{"compound": "CuFe2CrSe4", "space_group": "I-42m", "method": "ML-DFT (r2SCAN)", "electron effective mass along the c axis [m_e]": 2.34}
{"compound": "Ba2AgP", "space_group": "R-3m, No. 166", "method": "ML-r²SCAN+rVV10", "electron effective mass along the c axis [m_e]": 0.39}